ML-HSE06 gives AgVRbKTe4 (space group I-42m) a predicted bandgap of 1.03 eV. ML-HSE06 gives Mg8Os8Al28Si3 (space group P2) a predicted bandgap of 0.52 eV. ML-HSE06 gives BiLi2Cs (space group Pmmn) a predicted bandgap of 0.87 eV. ML-HSE06 gives Au4V3S2 (space group P-6m2) a predicted bandgap of 0.00 eV. ML-HSE06 predicts that Cu3YLa3BaO10 (space group P4/mmm) has a predicted bandgap of 2.48 eV. ML-HSEsol gives Sn4Cs4S3O3 (space group P2_1/c) a predicted bandgap of 2.56 eV. ML-HSE06 predicts that IrMg2H5 (space group I4mm) has a predicted bandgap of 1.15 eV. ML-HSE06 gives Au2BiLa6CaN3 (space group P-4m2) a predicted bandgap of 0.00 eV. ML-HSE06 predicts that MoAgVP3O13 (space group P3) has a predicted bandgap of 1.41 eV. ML-HSE06 predicts that Al3InZnSb4Se (space group R3m) has a predicted bandgap of 1.18 eV. ML-HSE06 gives C10H7Br2NO3S (space group P-1) a predicted bandgap of 3.91 eV. ML-HSE06 predicts that SbO5P (space group Pnma) has a predicted bandgap of 4.27 eV. ML-HSE06 gives Bi4Ta3O14 (space group C2/c) a predicted bandgap of 0.00 eV. ML-HSE06 predicts that Ta2CAs2 (space group R-3m) has a predicted bandgap of 0.00 eV. ML-PBE0 gives RbC3ON4H (space group C2/c) a predicted bandgap of 4.91 eV. ML-HSE06 predicts that GaPt2As (space group P-6m2) has a predicted bandgap of 0.00 eV. ML-HSE06 predicts that CeMgTlBr6 (space group P-1) has a predicted bandgap of 4.20 eV. ML-evGW0 gives MgKSb (space group P6_3/mmc) a predicted bandgap of 2.16 eV. ML-HSE06 predicts that Au10Mg2Sr3Ba20O40 (space group R3m) has a predicted bandgap of 3.17 eV. ML-HSE06 gives SrK6Cs2SCl14 (space group Fm-3m) a predicted bandgap of 3.66 eV. ML-HSE06 gives YCa4O5 (space group I4/mmm) a predicted bandgap of 0.00 eV. ML-HSE06 gives Bi3TmPbSi3O13 (space group P2_1) (remark: 4f levels left out) a predicted bandgap of 4.54 eV. ML-HSE06 gives Ti14H6Gd2K2O18 (space group P-1) a predicted bandgap of 0.89 eV. ML-HSE06 predicts that La3SeS2 (space group Immm) has a predicted bandgap of 0.00 eV.